Estimated by a model fitted to DFT

θ-Al2O3, substitutional Sc on the Al sublattice beside Cl at an O site by surrogate HSE06 => binding energy (attraction positive) for Cl_O(+1) + Sc_Al(0) → Cl_O–Sc_Al(+1) 0.17 eV
fluorite CeO2, Cu replacing a Ce atom next to interstitial N by ML-estimated HSE06 => binding energy of the pair in charge state -4 0.41 eV
TiO2 in P42/mnm, Ca_Ti bound to a nearest-neighbour Ti vacancy with charge -6, rutile by ML-predicted HSE06 => kinetic barrier to long-range diffusion 1.85 eV
zinc-blende ZnS, nearest-neighbor pair of Na on the Zn site and F substituting for S by ML-HSE06 => binding energy for E_F pinned at the conduction band's bottom 0.59 eV
germanium, substitutional Co on the Ge sublattice diffusing with a Ge vacancy [0] by estimated HSE06 => diffusion barrier 0.9 eV
h-BN in P63/mmc, C at an interstitial site as a nearest neighbour of a single I atom replacing N by estimated HSE06 => binding energy at E_F = mid-gap 2.32 eV
HfO2 in Pca21, Mg occupying one Hf site as a nearest neighbour of substitutional I on the O site by ML-predicted HSE06 (remark: shallow levels aren't counted) => distance of the +3/+1 level below the conduction band 4.88 eV
ZrO2, mobile interstitial Ga in charge state +3, tetragonal by ML-predicted r2SCAN => migration energy 1.93 eV
cubic Sc2O3 in Ia-3, F on O's site next to N on O's site by ML-predicted HSE06 => binding energy for F_O(+1) + N_O(+4) → F_O–N_O(+5) -0.92 eV
InGaZnO4 in P2/m, nearest-neighbor pair of tungsten replacing an indium atom and barium on the indium site, an ordered alloy by ML-estimated HSE06 => binding energy (positive if they attract) (between neutral defects) 2.68 eV
zinc-blende ZnSe, Mo atom at an interstitial site in the +3 charge state by ML-r2SCAN => energy barrier for diffusion (excluding formation) 1.33 eV
quartz-type GeO2, Hf_Ge-Zr_Ge pair by ML-HSE06 => charge-neutral pair binding energy 0.01 eV
wurtzite BeO in P63mc, C on O's site next to La on Be's site by ML-HSE06 (remark: shallow levels aren't counted) => transition level for 0/-1 relative to the VBM 4.27 eV
zinc-blende SiGe in F-43m, one P atom in place of a host Si atom immediately neighbouring the Se-on-Si substitution, an ordered alloy by estimated HSE06 => fixed-charge binding energy for P_Si(+1) + Se_Si(+2) → P_Si–Se_Si(+3) -0.56 eV
β-Si3N4, O-on-N substitution and Zr on the Si sublattice side by side by surrogate HSE06 => binding energy (positive if they attract) (O_N(-1) + Zr_Si(0) → O_N–Zr_Si(-1)) 1.16 eV
4H-SiC in P63mc, Ti on C's site next to interstitial vanadium (V, which isn't a vacancy) by estimated HSE06 => pairing energy for n-type limit, E_F = E_c (positive = bound) 1.06 eV
Si2N2O in Cmc21, Fe atom at an interstitial site with charge +1, orthorhombic by ML-predicted r2SCAN => migration barrier 0.46 eV
tetragonal SnO, Mn_Sn-Y_Sn pair by ML-predicted HSE06 (remark: shallow levels aren't counted) => ε(+1/0) above the valence band maximum 0.37 eV
monoclinic Ga2O3, extra Ga atom between lattice sites adjacent to the O_i defect by estimated HSE06 (remark: shallow levels aren't counted) => transition level below conduction band (+3/+1) 2.46 eV
rutile SnO2, Be on Sn's site next to Cl on O's site by surrogate HSE06 => binding energy (positive if they attract) (Be_Sn(-1) + Cl_O(+1) → Be_Sn–Cl_O(0)) 2.01 eV
wurtzite AlN, Ag_Al-H_i complex by estimated HSE06 (remark: shallow levels aren't counted) => transition level above valence band (-1/-3) 4.72 eV
Si in Fd-3m, Ti substituting Si and migrating via a Si vacancy [+1], diamond-cubic by ML-predicted r2SCAN => migration barrier 1.87 eV
bixbyite In2O3, Pd on interstitial sites [+3] by estimated r2SCAN => energy barrier for diffusion (excluding formation) 1.38 eV
hexagonal La2O3, first-neighbour pair formed by one Fe atom in an interstitial position and a single P atom replacing La by ML-estimated HSE06 => equilibrium binding energy at mid-gap 0.53 eV
low quartz (SiO2), Cd on Si's site next to Fe on Si's site by ML-estimated HSE06 => binding energy of the complex formed via Cd_Si(0) + Fe_Si(+1) → Cd_Si–Fe_Si(+1) 1.14 eV
CoSi2 in Fm-3m, Ga migration by the vacancy mechanism, fluorite-type, on Si's site, paired with a vacancy of Si by ML-r2SCAN => kinetic barrier to long-range diffusion 1.94 eV
tetragonal SrTiO3 in I4/mcm, Re on Sr's site next to Si on Ti's site by surrogate HSE06 (remark: shallow levels aren't counted) => transition level above valence band (+3/+2) 1.87 eV
ZnTe, Ru atom at an interstitial site, q = +2, zinc-blende by ML-estimated HSE06 => migration barrier 1.15 eV
C in Fd-3m, Ni interstitial paired with an extra K atom between lattice sites at nearest-neighbour distance by estimated HSE06 (remark: shallow levels aren't counted) => E(+2/+1) − E_VBM 1.03 eV
wurtzite ZnO, mobile interstitial In [+1] by ML-HSE06 => hopping barrier for long-range diffusion 0.93 eV
zinc-blende CdTe, Al_Cd-Na_Cd pair by estimated HSE06 => binding energy (positive if they attract) (Fermi level at mid-gap) 0.37 eV
cubic BAs in F-43m, first-neighbour pair formed by Al on the B sublattice and C on the As sublattice by ML-predicted HSE06 => binding energy evaluated at the valence band's top 0.59 eV